## NbNi3 deposited on β-Ga2O3(001)
ML-r²SCAN results
interface energy: 1.27 J/m2

## LaCu2 deposited on AlN(10-10)
ML-r²SCAN results
interface energy: 1.34 J/m2

## RhIn deposited on AlGaAs2(110)
ML-r²SCAN results
interface energy: 0.77 J/m2

## IrSn2 on InAlAs2(001)
ML-r²SCAN results
interface energy: 0.94 J/m2